Surrogate-model predictions

3C-SiC (space group F-43m), complex of B at a site normally held by C and the Ga_Si substitutional defect at nearest-neighbour separation; ML-estimated HSE06; complex binding energy, B_C(0) + Ga_Si(-1) → B_C–Ga_Si(-1) 0.43 eV
α-quartz SiO2, one O atom in an interstitial position and the Mg-on-Si substitution side by side; estimated HSE06 (remark: shallow levels aren't counted); thermodynamic charge transition level (+1/0) from the valence band 1.37 eV
wurtzite AlN, nearest-neighbor pair of zinc substituting for aluminum and arsenic at a nitrogen site; ML-HSE06; binding energy associated with As_N(+3) + Zn_Al(+1) → As_N–Zn_Al(+4) 2.72 eV
wurtzite GaN (space group P63mc), nearest-neighbour pair of Sn on the Ga sublattice and Ag substituting for Ga; ML-HSE06 (remark: shallow levels aren't counted); position of the 0/-1 level above the VBM 1.23 eV
Hf0.5Zr0.5O2 in hafnia's polar orthorhombic form, with Hf and Zr in alternate (001) planes, Be_Hf-Y_Zr pair; ML-predicted HSE06 (remark: shallow levels aren't counted); E(+1/0) − E_VBM 0.81 eV
β-Si3N4 (space group P63/m), tellurium substituting for nitrogen beside a P_Si substitution; ML-predicted HSE06; binding energy of the complex formed via P_Si(-3) + Te_N(-1) → P_Si–Te_N(-4) 1.76 eV
polar orthorhombic HfO2, Sn_Hf substitutional defect as a nearest neighbour of Mo substituting for Hf; ML-estimated HSE06 (remark: shallow levels aren't counted); transition level above valence band (-1/-2) 4.7 eV
zinc-blende SiGe, Mn-on-Ge substitution adjacent to an extra Li atom between lattice sites, an ordered alloy; ML-HSE06; binding energy (positive if they attract) (between neutral defects) 1.02 eV
Si2N2O (space group Cmc21), As_O-N_O pair; ML-predicted HSE06 (remark: shallow levels aren't counted); thermodynamic +3/+2 level above the valence band 0.08 eV
SnO2 (space group P42/mnm), vacancy-mediated Fe_Sn (V_Sn partner) with charge 0, rutile; ML-estimated HSE06; migration energy 3.19 eV
bixbyite In2O3, substitutional Br on the O sublattice next to Ca at an In site; ML-HSE06; complex binding energy for total charge +2 1.29 eV
BN (space group F-43m), Cr on interstitial sites in the +3 charge state, zinc-blende; estimated r2SCAN; hopping barrier for long-range diffusion 2.58 eV
litharge-type SnO, complex of Y occupying one Sn site and La at a site normally held by Sn at nearest-neighbour separation; ML-estimated HSE06; binding energy with pair and constituents neutral 0.74 eV
m-ZrO2, Nb-on-Zr substitution directly beside an extra Li atom between lattice sites; ML-predicted HSE06; pair binding energy for a Fermi level at mid-gap -0.05 eV
silicon, Lu_Si-C_i complex; ML-estimated HSE06; charge-conserving binding energy for Lu_Si(+1) + C_i(+1) → Lu_Si–C_i(+2) 1.16 eV
zinc-blende InP (space group F-43m), nearest-neighbor pair of N on the P site and Mo at an In site; ML-estimated HSE06; binding energy (positive if they attract) (Mo_In(+2) + N_P(0) → Mo_In–N_P(+2)) 0.09 eV